Rough figures, taken from calculations and perturbed at random

GaAs (gallium monoarsenide), Sn–As defect pair (Sn_Ga–As_Ga) by approximate HSE -> binding energy Eb (positive = bound) for As_Ga^× + Sn_Ga^• ⇌ (As_Ga-Sn_Ga)^• -0.19 eV
diamond-cubic Ge [Fd-3m], interstitial O next to interstitial O by approximate HSE -> binding energy Eb (positive = bound) for O_i^× + O_i^× ⇌ (O_i-O_i)^× 0.84 eV
GaN (gallium mononitride), Si–S defect pair (Si_Ga–S_N) by approximate HSE -> binding energy Eb (positive = bound) for neutral defects -0.88 eV
cubic boron monoarsenide [F-43m, No. 216], vacancy–C defect pair (V_B–C_As) by approximate HSE -> binding energy Eb (positive = bound) for C_As′ + V_B′′ ⇌ (C_As-V_B)′′′ -0.47 eV
monoclinic HfZrO4 (hafnium zirconate) [Pc, No. 7], Si–Si defect pair (Si_Hf–Si_Hf), an ordered alloy by approximate HSE -> binding energy Eb (positive = bound) for Si_Hf^× + Si_Hf^× ⇌ (Si_Hf-Si_Hf)^× 1 eV
wurtzite AlN [P63mc], Be on Al's site next to Sc on Al's site by approximate HSE -> binding energy Eb (positive = bound) for Be_Al^× + Sc_Al^× + h⁺ ⇌ (Be_Al-Sc_Al)^• 0.41 eV
cubic Cu2O (red copper oxide) [Pn-3m, No. 224], Na–N defect pair (Na_Cu–N_O) by approximate HSE -> binding energy Eb (positive = bound) for Fermi energy at the conduction band edge -0.85 eV
bixbyite yttrium sesquioxide, Zr–F defect pair (Zr_Y–F_O) by approximate HSE -> binding energy Eb (positive = bound) for F_O′ + Zr_Y^× ⇌ (F_O-Zr_Y)′ 0.24 eV
4H-carborundum, Si–Cl defect pair (Si_C–Cl_C) by approximate HSE -> binding energy Eb (positive = bound) for Cl_C^••• + Si_C^× ⇌ (Cl_C-Si_C)^••• 0.1 eV
monoclinic zirconium(IV) oxide [P2_1/c, No. 14], Ge–F defect pair (Ge_Zr–F_O) by approximate HSE -> binding energy Eb (positive = bound) for neutral defects 1.51 eV
Si (elemental silicon), Sn–Ge defect pair (Sn_Si–Ge_Si) by approximate HSE -> binding energy Eb (positive = bound) for Fermi energy at the valence band edge 0 eV
β-trisilicon tetranitride, Si–O defect pair (Si_N–O_N) by approximate HSE -> binding energy Eb (positive = bound) for O_N^• + Si_N^• ⇌ (O_N-Si_N)^•• -0.54 eV